Compound  Space group  Case  Theory  Remark  Result
monoclinic LaY2GaO6  Cc  V(Ga) center, defect formation energy minimized over growth conditions  ML-r²SCAN with HSE06 band edges  further charges may be stable  midgap formation energy 1.7 eV
MnPo  P4/nmm  Mn vacancy, in the growth that favours it most  ML-r²SCAN with HSE06 band edges  further charges may be stable  midgap formation energy 0.4 eV
YWN3  C2/c  Ba on Y's site  an ML model of the study of a defect (r²SCAN, against HSE06's band edges)  further charges may be stable  defect formation energy E_f (EF at midgap, most favorable chemical potentials) 2.3 eV
KErP2S7  P21/c  Ru on Er's site, in the growth that favours it most  ML-r²SCAN+rVV10 with HSE06 band edges  further charges may be stable  midgap formation energy 1.2 eV
In7BSb5P3  C2/c  Sb vacancy, in the growth that favours it most  ML-r²SCAN+rVV10 with HSE06 band edges  further charges may be stable  midgap formation energy 1.9 eV
tetragonal Ba2OF2  I4/mmm  O(i) center, defect formation energy minimized over growth conditions  ML-r²SCAN with HSE06 band edges  further charges may be stable  midgap formation energy 0.6 eV
monoclinic NiBe16Si16As32  P2  H(i) center  an ML model of the study of a defect (r²SCAN, against HSE06's band edges)  further charges may be stable  defect formation energy E_f (EF at midgap, most favorable chemical potentials) 1.7 eV
rhombohedral BiMgZnInO6  R3  V(Zn) center, defect formation energy minimized over growth conditions  ML-r²SCAN with HSE06 band edges  further charges may be stable  midgap formation energy 3.9 eV
tetragonal Cu2MgGeTe4  I-42m  Ni(Cu) center  an ML model of the study of a defect (r²SCAN, against HSE06's band edges, with one trapped carrier's self-interaction removed)  further charges may be stable  defect formation energy E_f (EF at midgap, most favorable chemical potentials) 0.8 eV
orthorhombic SrCuScSe2S  Cmcm  N(S) center, defect formation energy minimized over growth conditions  ML-r²SCAN with HSE06 band edges  further charges may be stable  midgap formation energy 2.2 eV
HgMn3S4  P-4m2  Pt on Mn's site, in the growth that favours it most  ML-r²SCAN+rVV10 with HSE06 band edges  further charges may be stable  midgap formation energy 1.7 eV
rhombohedral CdGa4As4S  R3m  C(As) center, defect formation energy minimized over growth conditions  ML-r²SCAN with HSE06 band edges  further charges may be stable  midgap formation energy 1.4 eV
CuAlTe2  I-42d  N on Te's site, in the growth that favours it most  ML-r²SCAN+rVV10 with HSE06 band edges  further charges may be stable  midgap formation energy 2.3 eV
orthorhombic BaCu2Se2  -  Rb(Ba) center, defect formation energy minimized over growth conditions  ML-r²SCAN with HSE06 band edges  further charges may be stable  midgap formation energy -0.5 eV
PbTiO3  I4/m  interstitial P, in the growth that favours it most  ML-r²SCAN with HSE06 band edges  further charges may be stable  midgap formation energy 1.6 eV
SiS2  P-3m1  As on Si's site  an ML model of the study of a defect (r²SCAN+rVV10, against HSE06's band edges)  further charges may be stable  defect formation energy E_f (EF at midgap, most favorable chemical potentials) 0.8 eV
monoclinic Bi2AgSbO6  P2_1/c  Sb(Bi) center, defect formation energy minimized over growth conditions  ML-r²SCAN with HSE06 band edges  further charges may be stable  midgap formation energy 1.2 eV
tetragonal In2SeS2  I4_1md  V(S) center, defect formation energy minimized over growth conditions  ML-r²SCAN+rVV10 with HSE06 band edges  further charges may be stable  midgap formation energy 1.2 eV
triclinic C6H5IN2O2  P-1  As(i) center  an ML model of the study of a defect (r²SCAN, against HSE06's band edges)  further charges may be stable  defect formation energy E_f (EF at midgap, most favorable chemical potentials) 3.1 eV
cubic ordered In1.5Ga0.5O3  Ia-3  H(i) center  an ML model of the study of a defect (r²SCAN, against HSE06's band edges)  further charges may be stable  defect formation energy E_f (EF at midgap, most favorable chemical potentials) -0.4 eV
cubic ordered Ge0.5Si0.5  F-43m  B(Si) center, defect formation energy minimized over growth conditions  ML-r²SCAN with HSE06 band edges  further charges may be stable  midgap formation energy 0.8 eV
hexagonal Cs2Ni3S4  P6_3/mmc  P(S) center, defect formation energy minimized over growth conditions  ML-r²SCAN+rVV10 with HSE06 band edges  further charges may be stable  midgap formation energy 1.3 eV
tetragonal BeSnAs2  I-42d  Mg(Be) center, defect formation energy minimized over growth conditions  ML-r²SCAN with HSE06 band edges  further charges may be stable  midgap formation energy 0.4 eV
tetragonal AgGaS2  I-42d  As(S) center, defect formation energy minimized over growth conditions  ML-r²SCAN with HSE06 band edges  further charges may be stable  midgap formation energy 0.9 eV